1. AgPbMn2I8 (Cmmm): ML-HSE06 hybrid DFT estimated band gap 0.00 eV
2. Ba3Mo2O9 (No. 167): ML-GW (G₀W₀@r²SCAN) estimated band gap 4.90 eV
3. Al2(HPO3)3 (No. 176): ML-HSE06 hybrid DFT estimated band gap 7.97 eV
4. Nd2Ti2O7 (No. 227): ML-HSE06 hybrid DFT (remark: 4f levels left out) estimated band gap 4.55 eV
5. PuCrH2WO9 (No. 4): ML-HSE06 hybrid DFT estimated band gap 2.67 eV
6. Ni3MgTe4 (P-43m): ML-HSE06 hybrid DFT estimated band gap 0.00 eV
7. Li2SrPaF8 (No. 146): ML-HSE06 hybrid DFT estimated band gap 3.31 eV
8. LiHoTh4GeRu3 (No. 63): ML-HSE06 hybrid DFT (remark: 4f levels left out) estimated band gap 0.00 eV
9. MoGa2Sn (No. 136): ML-HSE06 hybrid DFT estimated band gap 0.00 eV
10. Na6Np2MnSe3S6 (C2/m): ML-G0W0 with spin-orbit coupling estimated band gap 1.39 eV
11. CsRbScAgSe2 (No. 187): ML-DD-r²SCANH with spin-orbit coupling estimated band gap 1.13 eV
12. Sc3Cu6Si2O14 (No. 5): ML-HSE06 hybrid DFT estimated band gap 1.99 eV
13. CuMg2InS4 (No. 121): ML-G0W0 with spin-orbit coupling estimated band gap 2.25 eV
14. Mg2CuO4 (No. 227): ML-HSE06 hybrid DFT estimated band gap 0.00 eV
15. Rb2CaO2 (No. 87): ML-HSE06 hybrid DFT estimated band gap 3.42 eV
16. FrPH (No. 40): ML-HSE06 hybrid DFT estimated band gap 2.03 eV
17. Ba3LaBiTe6 (No. 167): ML-HSE06 hybrid DFT estimated band gap 2.13 eV
18. K6PbCl8 (No. 1): ML-HSE06 hybrid DFT estimated band gap 5.34 eV
19. KTbMo2O8 (No. 60): ML-HSE06 hybrid DFT (remark: 4f levels left out) estimated band gap 5.11 eV
20. La3InSb (No. 69): ML-HSE06 hybrid DFT estimated band gap 0.00 eV
21. Na2FeO3 (No. 2): ML-HSE06 hybrid DFT estimated band gap 2.48 eV
22. RbAgTe2 (No. 5): ML-HSE06 hybrid DFT estimated band gap 1.04 eV
23. CsMgNiCl6 (C2): ML-HSE06 hybrid DFT estimated band gap 1.50 eV
24. ErCu3O2(SeO3)2Cl (No. 59): ML-HSE06 hybrid DFT (remark: 4f levels left out) estimated band gap 3.32 eV
25. Ge5Sb2S8 (P-3m1): ML-HSE06 hybrid DFT estimated band gap 0.20 eV
26. BaCaHgSb2 (No. 36): ML-HSE06 hybrid DFT estimated band gap 0.49 eV
27. Cu6TeS5 (No. 12): ML-HSE06 hybrid DFT estimated band gap 0.00 eV
28. Ca5PbBr12 (No. 12): ML-HSE06 hybrid DFT estimated band gap 4.80 eV
29. Ac5CuTe4 (No. 12): ML-HSE06 hybrid DFT estimated band gap 0.00 eV
30. LiScBr4 (No. 13): ML-HSE06 hybrid DFT estimated band gap 4.18 eV
31. CuTaPtSe4 (No. 82): ML-HSE06 hybrid DFT estimated band gap 0.98 eV
32. RaMg3F8 (Pm-3m): ML-HSE06 hybrid DFT estimated band gap 8.59 eV